| compound | symmetry | case | method | remark | VBM depth below vacuum [eV] |
|---|---|---|---|---|---|
| orthorhombic Sc₂GeMoO₈ (1 1 1) surface | Cmmm | from the bulk band edges | ML-DFT (r2SCAN) | - | 7.2 |
| triclinic ordered Al₀.₅In₀.₅Se₂ (0 1 0) surface | P1̄ | from the bulk band edges | ML-hybrid DFT (HSE06) | - | 5.9 |
| monoclinic K₂Ac₂Tl₃Bi₃S₁₀ (0 1 0) surface | Cc | from the bulk band edges | ML-r2SCAN+rVV10 | - | 4.9 |
| BaAgSbSe3 | C2/c | (101) surface, from the bulk band edges | ML-r2SCAN+rVV10 | - | 4.8 |
| monoclinic K₂PaF₇ (2 0 1̄) surface | C2/c | from the bulk band edges | ML-hybrid DFT (HSE06) | - | 10.1 |
| DyVO2(SeO3)2 | P21/c | (011) surface, from the bulk band edges | ML-hybrid DFT (HSE06) | 4f levels left out | 8.1 |
| Hf7AlZnNiIO22 | P-1 | (1-11) surface, from the bulk band edges | ML-DFT (r2SCAN) | - | 6.8 |
| ZrGe2O6 | C2/c | (100) surface, from the bulk band edges | ML-DFT (r2SCAN) | - | 8.6 |
| KLaPo2 | R-3m | (01-15) surface, from the bulk band edges | ML-DFT (r2SCAN) | - | 4.6 |
| triclinic C₈H₁₀KNO₆S (0 0 1) surface | P1̄ | from the bulk band edges | ML-DFT (r2SCAN) | - | 6.0 |
| monoclinic Li₂CeSe₃ (1 0 0) surface | C2/m | from the bulk band edges | ML-r2SCAN+rVV10 | - | 5.7 |
| hexagonal La₃BeTiS₇ (112̄0) surface | P6₃ | from the bulk band edges | ML-DFT (r2SCAN) | - | 3.1 |
| CsRhGeSeS3 | R-3 | (11-23) surface, from the bulk band edges | ML-DFT (r2SCAN) | - | 5.3 |
| cubic GeWO₄ (1 1 0) surface | P2₁3 | from the bulk band edges | ML-DFT (r2SCAN) | - | 7.3 |
| tetragonal Cd₃P₂ (1 0 3) surface | P4₂/nmc | from the bulk band edges | ML-DFT (r2SCAN) | - | 4.8 |
| MnS2F2 | P-1 | (10-2) surface, from the bulk band edges | ML-r2SCAN+rVV10 | - | 5.5 |
| SrCaMg12Ni2O16 | P4/mmm | (111) surface, from the bulk band edges | ML-hybrid DFT (HSE06) | - | 5.1 |
| tetragonal Rb₂Au₂HfS₄ (1 0 0) surface | P4₂/mcm | from the bulk band edges | ML-hybrid DFT (HSE06) | - | 4.8 |
| Sc2GeS5 | Pmm2 | (332) surface, from the bulk band edges | ML-hybrid DFT (HSE06) | - | 6.7 |
| rhombohedral CdPtF₆ (0001) surface | R3̄ | from the bulk band edges | ML-hybrid DFT (HSE06) | - | 10.3 |
| C18H9N5 | P-1 | (100) surface, from the bulk band edges | ML-r2SCAN+rVV10 | - | 5.2 |
| tetragonal ZnSiAs₂ (1 0 1) surface | I4̄2d | from the bulk band edges | ML-hybrid DFT (HSE06) | - | 5.0 |
| tetragonal Ra₃Al₂O₆ (1 1 0) surface | I4/mmm | from the bulk band edges | ML-DFT (r2SCAN) | - | 3.8 |
| orthorhombic ordered CuTe₀.₅Se₀.₅S (0 1 0) surface | Cmc2₁ | from the bulk band edges | ML-hybrid DFT (HSE06) | - | 5.5 |
| rhombohedral Fe₂(SO₄)₃ (21̄1̄3) surface | - | from the bulk band edges | ML-r2SCAN+U | - | 8.9 |
| CsDyCdSe3 | Cmcm | (021) surface, from the bulk band edges | ML-r2SCAN+rVV10 | 4f levels left out | 4.9 |
| TiB12N2 | Imma | (121) surface, from the bulk band edges | ML-DFT (r2SCAN) | - | 5.3 |
| CsInBr4 | Pnna | (101) surface, from the bulk band edges | ML-r2SCAN+rVV10 | - | 7.1 |
| Zn2Ti3O8 | P-1 | (010) surface, from the bulk band edges | ML-r2SCAN+U | - | 7.4 |
| orthorhombic HoTi₂GaBi₂O₁₀ (0 1 0) surface | Cmm2 | from the bulk band edges | ML-r2SCAN+U | 4f levels left out | 6.8 |
| cubic MgTaIrZn (1 1 1) surface | F4̄3m | from the bulk band edges | ML-hybrid DFT (HSE06) | - | 3.8 |
| trigonal Li₃Co₂CrO₆ (101̄3) surface | P3̄m1 | from the bulk band edges | ML-hybrid DFT (HSE06) | - | 5.7 |